# Surrogate-model predictions for real and hypothetical materials (not first-principles results)

cesium ytterbium telluride CsYbTe4 (#8)
functional: ML-HSE06
predicted Eg: 0.24 eV